Estimates for ideal, clean interfaces

compound, functional, remark, work of separation (WoS) [J m-2]
cubic OsSi(100) on a rhombohedral YOF(0001) substrate, ML-estimated r²SCAN+rVV10, -, 0.7
rhombohedral Ni3C(10-14) on a pyrite-type PdSb2(100) substrate, ML-estimated r²SCAN+rVV10, -, 2.8
Ruddlesden-Popper Ba2ZrS4(001) on a cubic RbF(100) substrate, ML-estimated r²SCAN+rVV10, -, 0.35
cubic LaTe(100) on an orthorhombic PbCl2(001) substrate, ML-estimated r²SCAN+rVV10, this method failed a lab check: work of separation, 0.58
hcp Lu(10-10) on a rhombohedral CuInO2(11-20) substrate, ML-estimated r²SCAN+rVV10, this method failed a lab check: work of separation, 3.62
chalcopyrite AgGaTe2(110) on a monoclinic As2Te3(201) substrate, ML-estimated r²SCAN+rVV10, -, 0.23
cubic LaH2(110) on an orthorhombic MoO3(100) substrate, ML-estimated r²SCAN+rVV10, this method failed a lab check: work of separation, 3.08
cubic PtAl(110) on a spinel ZnAl2S4(110) substrate, ML-estimated r²SCAN+rVV10, this method failed a lab check: work of separation, 1.17
cubic ZrB12(111) on a hexagonal La10Si8O3(10-10) substrate, ML-estimated r²SCAN+rVV10, -, 3.31
cubic Ir(111) on a monoclinic ZrTe3(001) substrate, ML-estimated r²SCAN+rVV10, -, 1.69
tetragonal AlInP2(001) [zincblende (100)] on a rhombohedral NaLuS2(10-14) substrate, ML-estimated r²SCAN+rVV10, -, 0.92